Estimates, from a fitted model

# ML-estimated θ_D [K]
CoC: 633
AgPdSm: 206
tetrahedrite-type Cu12Sb4Se13: 167
Mn2Si: 554
BaCdEr2O5: 346
Cr1.11In0.1Te2: 192
Al2Se2Tb: 272
IIrRe4: 250
BaBe2P2: 431
AlCeHf2: 207
CuEuZn3: 238
Ti2P0.1Ge0.9: 474
LaHfW: 164
Mg0.96Au0.04Cl2: 266
Ba0.82Sr0.18Pb3: 130
ScCu0.8In1.2: 308
Cs2Pd3Se4: 126
C2LaMn: 413
Si19Al11: 516
CeNiSn2: 246
Ba2HfO6Rh (C2/m): 413
Co3SiPt: 356
Tb2Mn10Nb3: 358
SnTb4Te7: 206
BaCu2SnO4: 300
Sc0.94Zr0.06PtCd: 253
Ta0.37Ti0.63: 195
BCaPRh (P4/nmm): 414
MgSb2Cu2: 254
Zr3Ni: 265
Nb0.77Ru2.23: 432
Ne0.75Mo0.25: 181